Estimates for ideal, clean interfaces

## Ibam SiSe2 (100) with a P4_2/mnm FeF2 (101) overlayer
ML-estimated r2SCAN+rVV10 results
W_sep: 0.22 J m⁻²

## P213 CoSi(100) on P3121 IrGe4(0001)
ML-estimated r2SCAN+rVV10 results
W_sep: 2.75 J m⁻²

## Fm-3m TbN (100) with a Pm-3m Ca3SnO (100) overlayer
ML-estimated r2SCAN+rVV10 results
W_sep: 1.01 J m⁻²

## I4/mmm Sr2ZnN2 (110) with a Fm-3m Au (111) overlayer
ML-estimated r2SCAN+rVV10 results
remark: this method failed a lab check: work of separation
W_sep: 1.35 J m⁻²